Approximate values from a learned model for known or invented materials (not calculations):

Within ML-r²SCAN, InZn2Pd2 [I4/mmm, tetragonal] is found to have a real part of the dielectric function at 633 nm of -8.9. LiBaCoF6 [P-31c] was studied in ML-r²SCAN, where its density of states effective mass for electrons equals 35 m_0. Within ML-r²SCAN, WNb4 [I4/m, tetragonal] is found to have a ρλ product along the least favorable axis of 6.6 ×10⁻¹⁶ Ω m². Sc3Ag4Ba2Ge [P-4m2, tetragonal] was studied in ML-r²SCAN, where its imaginary dielectric function ε2 (interband only) at 0.5 eV equals 58.